Machine-learning estimates for possibly hypothetical materials.

| Compound | Symmetry | Method | Electron effective mass along [001] [m_e] |
|---|---|---|---|
| Y3InSe6 | Cmc2_1 | ML-r²SCAN+rVV10 | 0.94 |
| NaGaGeSe4 | I-4 | ML-r²SCAN+rVV10 | 0.76 |
| Li2PdCdO4 | I-42m | ML-DFT (r2SCAN) | 1.64 |
| Na2YMnBr6 | P3_1 | ML-r²SCAN+rVV10 | 10.1 |